Surrogate-model predictions

According to estimated HSE06, the first-neighbour pair formed by the Ta-on-Al substitution and Cl substituting for O in alpha-Al2O3 has a binding energy, neutral complex from neutral partners of 1.91 eV. At the estimated HSE06 level, a defect pair of Si incorporated on the Ga sublattice and an interstitial vanadium atom in wurtzite gallium mononitride shows an E_bind (Si(Ga)⁺¹ + vanadiumᵢ⁺³ → (Si(Ga)-vanadiumᵢ)⁺⁴, positive means attraction) of -1.39 eV. According to surrogate HSE06, the S_N-Se_N complex in wurtzite AlN (space group P63mc) has a reaction energy gain for S_N(0) + Se_N(+1) → S_N–Se_N(+1) of 0.04 eV. According to estimated HSE06, the first-neighbour pair formed by one Al atom in place of a host Ge atom and a single C interstitial in germanium has a pair binding energy for a Fermi level at mid-gap of 0.69 eV. According to surrogate HSE06, Y substituting for Si next to Zr substituting for Si in alpha-quartz SiO2 has a binding energy associated with Y_Si(-1) + Zr_Si(0) → Y_Si–Zr_Si(-1) of -0.08 eV. According to ML-HSE06, one Ge atom in place of a host Zn atom directly beside substitutional Mo on the Zn site in zinc-blende ZnS has a binding energy (attraction positive) for Ge_Zn(+2) + Mo_Zn(0) → Ge_Zn–Mo_Zn(+2) of 0.17 eV. At the surrogate HSE06 level, the nearest-neighbour configuration of the C_Si substitutional defect and O on the Si sublattice in silicon shows a pair binding energy for a Fermi level at the conduction band's bottom of 1.24 eV. At the surrogate HSE06 level, F at an interstitial site immediately neighbouring a single Si atom replacing O in monoclinic HfO2 (space group P21/c) shows a complex binding energy with E_F at mid-gap of 2.27 eV.